Learned estimates of DFT results for known or invented materials (not calculations)

| Compound | Symmetry | Method | Electron polaron binding energy Ep [meV] |
|---|---|---|---|
| Ba3Y2Ge3O12 | Ia-3d, cubic | ML-r2SCAN meta-GGA | 124 |
| Y4O4Se3 | Amm2, orthorhombic | ML-r2SCAN meta-GGA | 48 |